Every entry in this file is a machine-learned estimate of what the listed functional would return, not a calculated or measured result. Some random noise has been added.

Q: What is the ML-predicted HSE06 neutral complex binding energy for the defect formed when the V_N defect captures a single Au interstitial in BN (P63/mmc)? A: 5.3 eV.
Here the total binding energy (energy released on assembling the neutral cluster from isolated neutral defects) for a single BiS2V defect in Si is given by ML-predicted HSE06 as about 7.6 eV.
In ML-predicted r2SCAN, the energy of segregation (dopant at the optimal interface site minus dopant in the semiconductor) associated with the C interstitial placed at the PtIn2-on-Si(001) interface (remark: an idealized interface) is -1.50 eV.
The table lists the ML-predicted r2SCAN+rVV10 separation energy per unit area (after relaxation, impurity kept on the side that minimizes the energy) for a layer of Al(111) on a substrate of B-ended AlB2(0001) (aluminium diboride structure) with H at 10.7 atoms per nm² sandwiched between them (remark: this method has passed no lab check, and failed one on pairs that react) as about 1.01 J/m2.
The short answer is that the ML-predicted HSE06 binding energy (drop in energy from two distant neutral defects to one neutral pair) for substitutional O on the Ge site as a nearest neighbour of O at an interstitial site in Ge (Fd-3m) is 1.5 eV.
For Li(110) on N-ended ε-Fe2N-type Ta2N(-12-11) with a sheet density of 3.9e14 Cl atoms per cm² between them (remark: this method has passed no lab check, and failed one on pairs that react), the relaxed separation energy per unit area expected from ML-predicted r2SCAN+rVV10 is 2.0 J/m2.
Result for Ge (Fd-3m) containing the Fe_i defect and one C atom in place of a host Ge atom as nearest neighbours, ML-predicted HSE06 level, neutral-state binding energy: 1.58 eV.
Evaluating the work of adhesion (energy per area to part the interface into relaxed surfaces, leaving the impurity where the energy is lower) for W(110) on B-ended aluminium diboride-type ScB2(11-21) with F at an areal density of 4.8 nm^-2 where the two meet (remark: not checked against measurements) with ML-predicted r2SCAN gives 2.14 J/m2.
In ML-predicted HSE06, the pair stabilization energy (energy saved by combining two neutral defects into a neutral complex) associated with a vacant N site in orthorhombic Si2N2O after capturing an interstitial Na atom is about 4.22 eV.
If you need the pair binding energy (neutral charge states, negative if unbound) for Zr on the Ge sublattice adjacent to Ni occupying one Si site in SiGe, ordered as zinc blende (the real alloy is random), ML-predicted HSE06 gives about 1.50 eV.
In the case of the Y_W substitutional defect next to the Ba-on-W substitution in monolayer WS2, the pair binding energy (energy of the isolated neutral defects minus that of the neutral pair) from ML-predicted HSE06 is about 0.9 eV.
ML-predicted r2SCAN bulk-to-interface transfer energy (dopant energy at the best interface site minus that in the semiconductor) for the As_Si substitutional defect placed at the Ni2Si-on-SiGe(110) interface (remark: an idealized interface): -0.8 eV.
The short answer is that the ML-predicted HSE06 defect-pair binding energy (all species neutral, positive for attraction) for a defect pair in α-Al2O3 with an extra Cr atom between lattice sites next to a single Ag atom replacing Al is 6.8 eV.
Here the total binding energy for the Sn2Be2V cluster in Ge (Fd-3m) (remark: all defects neutral) is given by ML-predicted HSE06 as 2.8 eV.
Modelling an interface holding Cl at a dose of 3.0e14 cm^-2 between Cr(110) and ZnO(10-10) (wurtzite structure) (remark: not checked against measurements) with ML-predicted r2SCAN, one finds that the relaxed separation energy per unit area is about 0.6 J/m2.
We consider the PtGe (MnP type)/Si(111) interface with a single N atom replacing Si (remark: an idealized interface), for which the ML-predicted r2SCAN segregation energy (minimum dopant energy over interface sites minus its energy within the semiconductor) is -1.8 eV.
The short answer is that the ML-predicted r2SCAN segregation energy per dopant atom for an interface between RuO2 and Si(110) containing the H interstitial (remark: an idealized interface) is -0.6 eV.
